compound	space group	system	functional	remark	IP [eV]
(2-1-11) ZnMg2Na6Ge3Se12 surface	P3, No. 143	-	ML-r²SCAN	-	5.20
NaPb4LaS6 (sodium lead lanthanum sulfide)	I41/amd, No. 141	(100) slab	ML-r²SCAN	-	4.60
Sc2InGa3N6 (scandium indium gallium nitride)	P21/c, No. 14	(100) slab	ML-r²SCAN	-	4.92
(110) zinc dibromide surface	Ibam, No. 72	-	ML-r2SCAN+rVV10	-	7.35
CdTi2O5 (cadmium titanium oxide)	Cmcm, No. 63	(110) slab	ML-r²SCAN	-	6.70
(10-1) GeMo2O8 surface	P2/c, No. 13	-	ML-r²SCAN	-	8.80
Gd5Si3O12N	P63/m	(0001) surface	ML-r²SCAN	-	4.42
NaAlSe2 (sodium aluminum selenide)	R-3m, No. 166	(10-14) slab	ML-r²SCAN	-	5.45
(100) Sr4SeBr6 surface	P4/nmm, No. 129	-	ML-r²SCAN	-	5.90
(010) bismuth oxytelluride surface	P-1, No. 2	-	ML-r²SCAN	-	4.76
(10-10) Ga3Mg3SbSi2O14 surface	P321, No. 150	-	ML-r²SCAN	-	7.37
RbSmP4O12	P21	(100) surface	ML-r²SCAN	4f levels left out	7.37
Ti3RuO8 (titanium ruthenium oxide)	Immm, No. 71	(010) slab	ML-r²SCAN	-	6.28
Ra2CdN2	I4/mmm	(110) surface	ML-r²SCAN	-	2.76
TlLi2I3 (thallium lithium iodide)	Cmcm, No. 63	(010) slab	ML-r2SCAN+rVV10	-	6.22
Ga3S7	Cm	(010) surface	ML-r²SCAN	-	5.74
CsHfReN4 (cesium hafnium rhenium nitride)	P63, No. 173	(11-20) slab	ML-r2SCAN+rVV10	-	4.79
CdNpCl6 (cadmium neptunium chloride)	C2/m, No. 12	(100) slab	ML-r2SCAN+rVV10	-	7.36
(501) VCsTeO6 surface	Ima2, No. 46	-	ML-r²SCAN	-	5.81
SrBe2P2	I4/mmm	(110) surface	ML-r2SCAN+rVV10	-	4.15
(10-10) gallium(III) arsenide surface	P63mc, No. 186	-	ML-r²SCAN	-	5.08
(110) ZnSbAsO4 surface	Pbam, No. 55	-	ML-r2SCAN+rVV10	-	6.31
(1-20) WSr2O4S surface	P-1, No. 2	-	ML-r²SCAN	-	5.35
RbK2InSb2 (rubidium potassium indium antimonide)	Ibam, No. 72	(120) slab	ML-r2SCAN+rVV10	-	2.94
PtMo2O8	P-3m1	(0001) surface	ML-r²SCAN	-	8.53
Na5TiF9 (sodium titanium fluoride)	Pbam, No. 55	(041) slab	ML-r²SCAN	-	7.48
Na3ReO5 (sodium rhenium oxide)	Ia-3, No. 206	(111) slab	ML-r²SCAN	-	5.12
(120) molybdenum oxide tetrafluoride surface	P4/n, No. 85	-	ML-r²SCAN	-	10.15
C15H12N2O2S	P21	(010) surface	ML-r2SCAN+rVV10	-	5.20
(10-17) Al6C3N2 surface	R-3m, No. 166	-	ML-PBEsol	-	4.00
RbCO	I4/mmm	(101) surface	ML-r2SCAN+U	-	3.09
(001) ordered Ba0.25Sr0.75SnO3 surface	Pm, No. 6	-	ML-r²SCAN	-	5.06